Surrogate-model predictions

{"formula": "monoclinic HfO2", "sg": "P21/c", "case": "Fe on Hf's site next to Sn on Hf's site", "xc": "surrogate HSE06", "E_bind ((Fe_Hf–Sn_Hf)[4-] formed from Fe_Hf[2-] + Sn_Hf[2-], > 0 is attractive) [eV]": -0.58}